rhombohedral As2CdSe4 (0001) (space group R-3m)
functional: ML-r2SCAN+rVV10
VBM depth below vacuum: 5.59 eV

KLiMoO4 (space group F-43m), (110) surface
functional: ML-r2SCAN meta-GGA
VBM depth below vacuum: 7.20 eV

Ti2SnO6 (space group Pnnm), (210) surface
functional: ML-r2SCAN meta-GGA
VBM depth below vacuum: 7.74 eV

monoclinic Ba2HgO6Te (100) (space group C2/m)
functional: ML-r2SCAN meta-GGA
VBM depth below vacuum: 5.52 eV

MgCu2Se2 (space group P-3m1), (10-12) surface
functional: ML-r2SCAN meta-GGA
VBM depth below vacuum: 4.57 eV

tetragonal FrAc2AgO4 (francium actinium silver oxide) (space group P4/mmm), (110)-oriented surface
functional: ML-r2SCAN meta-GGA
VBM depth below vacuum: 3.90 eV

orthorhombic MgW2O6 (magnesium tungsten oxide) (space group Pbcn), (111)-oriented surface
functional: ML-r2SCAN+rVV10
VBM depth below vacuum: 5.11 eV

monoclinic Au2S2Sb (110) (space group C2/m)
functional: ML-r2SCAN meta-GGA
VBM depth below vacuum: 5.58 eV

cubic AsLi7N4 (110) (space group P-43m)
functional: ML-r2SCAN meta-GGA
VBM depth below vacuum: 3.25 eV

orthorhombic As2Pb2S5 (100) (space group Pnma)
functional: ML-r2SCAN+rVV10
VBM depth below vacuum: 5.45 eV

monoclinic C5H9NOS (110) (space group P21/c)
functional: ML-r2SCAN+rVV10
VBM depth below vacuum: 5.36 eV

ReSe2Cl12 (space group Fdd2), (011) surface
functional: ML-r2SCAN+rVV10
VBM depth below vacuum: 6.91 eV

Pb31SnSe32 (space group Pm-3m), (110) surface
functional: ML-r2SCAN+rVV10
VBM depth below vacuum: 4.59 eV

orthorhombic CuHf3InNi2Sb2 (110) (space group Imm2)
functional: ML-DFT (PBEsol)
VBM depth below vacuum: 4.17 eV

hexagonal ordered Ga0.5Al0.5Ge0.5Si0.5As (11-20) (space group P63mc)
functional: ML-r2SCAN+rVV10
VBM depth below vacuum: 5.17 eV

Nb2S3I4 (space group C2), (20-1) surface
functional: ML-r2SCAN meta-GGA
VBM depth below vacuum: 5.75 eV